Machine-learning estimates, not calculations

CuAu-I ordered InGaAs2 (space group P-4m2), Sc-Co pair (Sc_In–Co_i), long-range-ordered alloy by estimated HSE06 → association energy (Fermi energy at mid-gap, isolated defects minus complex) 0.14 eV
alpha-quartz silica (space group P3_221), Sn-Sr pair (Sn_Si–Sr_Si) by estimated HSE06 → association energy (Sn_Si⁰ + Sr_Si⁰ -> (Sn_Si-Sr_Si)⁰, isolated defects minus complex) 0.81 eV